Surrogate-model predictions

{"compound": "theta-alumina", "space_group": "C2/m", "system": "O vacancy defect neighboring vanadium at an interstitial site", "method": "ML-estimated HSE", "pair binding energy (> 0 is attractive) for (v_O–vanadium_i)′ from v_O^× + vanadium_i′ [eV]": 1.69}
{"compound": "wurtzite GaN", "space_group": "P63mc", "system": "substitutional aluminum on the gallium sublattice paired with substitutional titanium on the gallium sublattice", "method": "ML-predicted HSE06", "binding energy of the pair in charge state 0 [eV]": 0.01}
{"compound": "baddeleyite (ZrO2)", "system": "F atom occupying an O site next to Zn in place of one Zr atom", "method": "estimated HSE06", "binding energy with pair and constituents neutral [eV]": 4.55}
{"compound": "bulk 2H-MoS2", "system": "O_S substitutional defect as a nearest neighbour of Cr at an interstitial site", "method": "ML-HSE06", "remark": "shallow levels aren't counted", "transition level above valence band (+2/+1) [eV]": 0.71}
{"compound": "4H-SiC", "space_group": "P63mc", "system": "Ga_Si-Te_Si pair", "method": "ML-predicted HSE06", "energy released by the reaction Ga_Si(-1) + Te_Si(+1) → Ga_Si–Te_Si(0) [eV]": 0.51}
{"compound": "wurtzite AlN", "system": "1NN complex of O substituting for N with substitutional Mn on the Al site", "method": "ML-predicted HSE06", "binding energy associated with Mn_Al(+1) + O_N(+1) → Mn_Al–O_N(+2) [eV]": -0.46}
{"compound": "monoclinic HfO2", "space_group": "P21/c", "system": "nearest-neighbor pair of an extra, interstitial Fe atom and a Ca atom occupying a Hf site", "method": "ML-estimated HSE06", "energy lowering upon pairing, Ca_Hf(-2) + Fe_i(+2) → Ca_Hf–Fe_i(0) [eV]": 1.5}
{"compound": "zinc-blende GaAs", "space_group": "F-43m", "system": "missing As atom beside Mo in place of one Ga atom", "method": "ML-HSE06", "charge-conserving binding energy for Mo_Ga(0) + v_As(-1) → Mo_Ga–v_As(-1) [eV]": 1.28}
{"compound": "YOF", "system": "S interstitial in charge state 0, rhombohedral", "method": "ML-estimated HSE06", "kinetic barrier to long-range diffusion [eV]": 1.41}
{"compound": "tetragonal SrTiO3", "space_group": "I4/mcm", "system": "Zn on the Sr sublattice next to C occupying one Sr site", "method": "surrogate HSE06", "remark": "shallow levels aren't counted", "thermodynamic charge transition level (-2/-4) from the valence band [eV]": 3.31}
{"compound": "c-Si", "system": "first-neighbour pair formed by one K atom in an interstitial position and a single Cu interstitial", "method": "ML-predicted HSE06", "remark": "shallow levels aren't counted", "location of ε(+2/+1) above the valence band edge [eV]": 0.64}
{"compound": "monoclinic Ga2O3", "system": "Ca on Ga's site next to Sr on Ga's site", "method": "surrogate HSE06", "binding energy at E_F = the conduction band's bottom [eV]": -0.37}
{"compound": "cubic Y2O3", "space_group": "Ia-3", "system": "Se on O's site next to Se on O's site", "method": "ML-HSE06", "binding energy of the neutral pair [eV]": 0.36}
{"compound": "zinc-blende ZnS", "space_group": "F-43m", "system": "In_Zn-Sr_Zn complex", "method": "ML-estimated HSE06", "remark": "shallow levels aren't counted", "+1/0 ionization level above the VBM [eV]": 3.22}
{"compound": "crystalline InGaZnO4, with Ga and Zn ordered in rows", "system": "Re-on-In substitution and Na at a site normally held by Zn on neighbouring sites", "method": "ML-estimated HSE06", "pair binding energy (Na_Zn(-1) + Re_In(+2) → Na_Zn–Re_In(+1)) [eV]": 0.75}
{"compound": "bixbyite In2O3", "system": "V_In defect immediately neighbouring the Sb_In substitutional defect", "method": "surrogate HSE06", "binding energy for Sb_In(+2) + v_In(-3) → Sb_In–v_In(-1) [eV]": 2.49}
{"compound": "Hf0.5Zr0.5O2 in hafnia's polar orthorhombic form, with Hf and Zr in alternate (001) planes", "system": "As on O's site next to La on Hf's site", "method": "ML-estimated HSE06", "complex binding energy for total charge -2 [eV]": -0.08}
{"compound": "MgO", "space_group": "Fm-3m", "system": "As_O substitution paired with a B atom occupying a Mg site", "method": "ML-estimated HSE06", "remark": "shallow levels aren't counted", "+1/0 charge-state transition energy above the VBM [eV]": 2.35}
{"compound": "β-Si3N4", "system": "Hf on Si's site next to P on Si's site", "method": "estimated HSE06", "fixed-charge binding energy for Hf_Si(-1) + P_Si(-1) → Hf_Si–P_Si(-2) [eV]": 0.91}
{"compound": "sinoite (Si2N2O)", "system": "Ge substituting for Si paired with an In_Si substitution", "method": "ML-estimated HSE06", "binding energy with the Fermi level at the valence band's top [eV]": 0.08}
{"compound": "ZB InP", "system": "complex of a B atom occupying an In site and P on the In site", "method": "ML-predicted HSE06", "energy lowering upon pairing, B_In(0) + P_In(+2) → B_In–P_In(+2) [eV]": 0.02}
{"compound": "rhombohedral LaAlO3", "system": "As at a site normally held by Al with a single Y atom replacing Al as its nearest neighbour", "method": "surrogate HSE06", "remark": "shallow levels aren't counted", "ε(0/-2) referenced to the valence band edge [eV]": 4.73}
{"compound": "rock-salt ZrN", "system": "Sr_N with a neighbouring V_N", "method": "estimated r2SCAN", "activation energy for migration [eV]": 3.59}
{"compound": "zinc-blende GaP", "space_group": "F-43m", "system": "La_Ga-S_P complex", "method": "estimated HSE06", "binding energy for E_F pinned at mid-gap [eV]": 0.24}